Machine-learning estimates, not calculations

formula & theory & ideal work of separation (W$_{sep}$) [J/m2] \\
\hline
tetragonal W$_2$B(101) with a B2 TbZn(100) overlayer & ML-estimated r2SCAN+rVV10 & 4.08 \\
hexagonal TiSe(10$\bar{1}$0) with a bct In(101) overlayer & ML-estimated r2SCAN+rVV10 & 0.79 \\
Pm-3m LaPd3(100) on Im-3m Na(100) & ML-estimated r2SCAN+rVV10 & 1.75 \\
I4/mmm Na2HgO2(001) on Pnma Ba3GeO(010) & ML-estimated r2SCAN+rVV10 & 0.66 \\